Output of a DFT surrogate for real and hypothetical materials (not simulated directly):

C17H16O2 in P2_1 by ML-r2SCAN+rVV10 (remark: without LO-TO splitting) → highest phonon wavenumber at q = 0 (without LO–TO splitting) 3200 1/cm
Pb2TiTeO6 in P2_1/c by ML-r²SCAN (remark: without LO-TO splitting) → highest phonon wavenumber at q = 0 (without LO–TO splitting) 730 1/cm
Na2Tl2GeTe4 in Fmm2 by ML-r2SCAN+rVV10 (remark: without LO-TO splitting) → highest phonon wavenumber at q = 0 (without LO–TO splitting) 236 1/cm
LaRhZn5 in P4/mmm by ML-r²SCAN (remark: without LO-TO splitting) → highest phonon wavenumber at q = 0 (without LO–TO splitting) 212 1/cm
CuIn2Te4 in I-4 by ML-r2SCAN+rVV10 (remark: without LO-TO splitting) → highest phonon wavenumber at q = 0 (without LO–TO splitting) 183 1/cm
Mn3P4O6F6 in R3 by ML-r2SCAN+U (remark: without LO-TO splitting) → highest phonon wavenumber at q = 0 (without LO–TO splitting) 1133 1/cm
RbCuCl3 in Pmmm by ML-r²SCAN (remark: without LO-TO splitting) → highest phonon wavenumber at q = 0 (without LO–TO splitting) 308 1/cm
BaSrFe6O11 in P-6 by ML-r2SCAN+U (remark: without LO-TO splitting) → highest phonon wavenumber at q = 0 (without LO–TO splitting) 744 1/cm
Y2GaN3 in C2/c by ML-r2SCANh (remark: without LO-TO splitting) → highest phonon wavenumber at q = 0 (without LO–TO splitting) 804 1/cm
YGe2 in Cmmm by ML-r²SCAN (remark: without LO-TO splitting) → highest phonon wavenumber at q = 0 (without LO–TO splitting) 242 1/cm
Sn2GeF6 in P-1 by ML-r²SCAN (remark: without LO-TO splitting) → highest phonon wavenumber at q = 0 (without LO–TO splitting) 509 1/cm
LiCoBiPtS4 in R-3 by ML-r²SCAN (remark: without LO-TO splitting) → highest phonon wavenumber at q = 0 (without LO–TO splitting) 374 1/cm